Estimates, from a fitted model

For each compound: ML-estimated φ [electron volts]; ML-estimated formation enthalpy [eV/atom]
Sr<sub>1.32</sub>Rb<sub>1.68</sub>Sb<sub>2</sub>Ru<sub>3</sub> 1.88, -0.34
Gd<sub>0.25</sub>Er<sub>0.75</sub> 3.19, -0.09
La<sub>1.5</sub>Sr<sub>1.5</sub>Mn<sub>2</sub>O<sub>7</sub> 3.92, -2.9
MoMg<sub>2</sub>As<sub>2</sub> 3.92, -0.52
Sr3BaO 2.62, -1.2
La<sub>0.26</sub>Sr<sub>0.74</sub>B<sub>6</sub> 2.56, -0.45
TaNi 4.60, -0.26
CH<sub>6</sub>NSiI<sub>3</sub> 4.74, -0.37
HfTeI [R-3m] 3.96, -1.0
ErSi<sub>1.47</sub>Ge<sub>0.2</sub> 4.09, -0.68
CH<sub>6</sub>OGaCl<sub>3</sub> 5.00, -0.72
LaSnSbSe<sub>2</sub> 4.54, -1.2
BaCo<sub>0.06</sub>Fe<sub>1.94</sub>As<sub>2</sub> 3.16, -0.62
La<sub>0.1</sub>Ca<sub>0.9</sub>B<sub>6</sub> 2.83, -0.44
N<sub>11</sub>H<sub>7</sub> 4.90, 0.26
ErYb 2.74, -0.03